Rough figures, taken from calculations and perturbed at random

{"formula": "HfO2", "sg": "Pca21", "case": "Sc on Hf's site next to Si on Hf's site", "xc": "approximate HSE06", "binding energy (positive if they attract) (Sc_Hf(-1) + Si_Hf(+1) → Sc_Hf–Si_Hf(0)) [eV]": 0.29}
{"formula": "ordered Hf0.5Zr0.5O2", "sg": "Pc", "case": "pair made of a La dopant on a Hf site and a Ti dopant on a Hf site, long-range-ordered alloy", "xc": "approximate HSE06", "binding energy (positive if they attract) (La_Hf(-1) + Ti_Hf(-1) → La_Hf–Ti_Hf(-2)) [eV]": 0.17}
{"formula": "4H-SiC", "case": "pair made of a B dopant on a Si site and a Mg dopant on a Si site", "xc": "approximate HSE06", "remark": "B_Si–Mg_Si can rearrange into a lower defect", "binding energy (positive if they attract) (B_Si(-1) + Mg_Si(+1) → B_Si–Mg_Si(0)) [eV]": 0.85}